Formula	Symmetry	Case	Method	Remark	Result
β-Al0.25In0.25Ga1.5O3–β-(Al0.75Ga0.25)2O3 heterointerface grown on β-Ga2O3(001)	-	-	an ML model of a dielectric-dependent hybrid + SOC	this method failed a lab check	band offset CBM(β-Al1.5Ga0.5O3) − CBM(β-Al0.25In0.25Ga1.5O3) 1.25 eV
SiAg4As2	R-3m	(0001) surface	ML-DFT (r2SCAN)	-	specific surface energy 0.46 J/m2
Sr2HfO4	C2/m	oxygen vacancy	ML-DD-RSH-CAM	further charges may be stable	E(0/+) - E_VBM 5.15 eV
ordered Mg1.5Hg0.5Al	P-6m2	-	ML-DFT (r2SCAN)	-	estimated energy band gap 0.00 eV
amorphous In39Sn31Ru30 oxide	-	-	ML-r2SCAN+rVV10	a learned potential made the glass	energy of formation -1.75 eV/atom
hexagonal SrAg5(11-21)/TaN(10-11) [P-62m]	-	-	ML-r2SCAN+rVV10	this method failed a lab check	work of separation per unit area 1.89 J/m2
MnCo2	Cmcm	-	ML-DFT (r2SCAN)	without LO-TO splitting	ω_max(Γ) 283 cm⁻¹
Ca3YZnAg5Se8	P-1	-	ML-r2SCAN+rVV10	without LO-TO splitting	ω_max(Γ) 236 cm⁻¹
BaHgGa(10-12) slab	P6_3/mmc	-	ML-DFT (r2SCAN)	-	work function φ 2.85 eV
La6RuRhIn2(14-50) slab	R-3	-	ML-DFT (r2SCAN)	-	work function φ 2.87 eV
crystalline W3ZrC4 on a HfO2 substrate, interfacial oxygen 4.5 nm⁻²	-	-	ML-DFT (r2SCAN)	a learned potential made the glass	work per unit area to separate the interface without relaxation 3.02 J/m2
Ir2WO7	P222_1	-	ML-DFT (r2SCAN)	-	estimated energy band gap 0.00 eV
crystalline Mo3NbC4 on a HfO2 substrate	-	-	ML-DFT (r2SCAN)	a learned potential made the glass; this method failed a lab check	effective work function 4.31 eV
Ca2TlTiSi2O9F	P-1	-	ML-DFT (r2SCAN)	-	hole effective mass mh* 4.7 m_0
ZrTi2H6	P6_3/mmc	-	ML-DFT (PBEsol)	-	bulk modulus B0 153 GPa
Zr8C3N4(1 0 -1) slab	C2/m	-	ML-DFT (r2SCAN)	-	work function φ 2.94 eV